crystal & symmetry & method & intensity reflection coefficient at 633 nm [%] \\
\hline
Ga$_3$Sn$_4$CuCa$_2$ & P$\bar{4}$m2 & ML-r2SCAN & 60.4 \\
AgNiScP$_2$ & P4/nmm & ML-r2SCAN & 49.0 \\
HoSc6MnSe5S2 & Pmmm & ML-r2SCAN & 35.0 \\
Pt$_4$Ti$_2$MgCa & Cm & ML-r2SCAN & 52.5 \\
Au$_9$Pd$_2$Zr$_3$ & Immm & ML-r2SCAN & 53.1 \\
InS & Fm-3m & ML-r2SCAN+rVV10 & 18.2 \\
Ni$_4$Ca$_4$Sr$_3$As$_8$ & I4/mmm & ML-r2SCAN & 38.5 \\
Ga$_4$Mn$_2$CoBa & R$\bar{3}$m & ML-r2SCAN & 50.8 \\
Pt6ZnAl & P4/mmm & ML-r2SCAN & 58.2 \\
Al$_3$ZnPt$_4$ & R$\bar{3}$m & ML-r2SCAN & 66.4 \\
CdTiYb & P$\bar{6}$2m & ML-r2SCAN & 58.3 \\
Y2Hf3Sc3Al6Cu & P4/mmm & ML-r2SCAN & 56.1 \\
Sn$_3$Mg$_7$N$_2$ & Cmmm & ML-r2SCAN & 48.5 \\
Cu$_2$PrB$_2$ & Fddd & ML-r2SCAN & 49.0 \\
LaYNiAg & Pm & ML-r2SCAN & 54.9 \\
Pd$_4$Ta$_3$La & Pm & ML-r2SCAN & 57.1 \\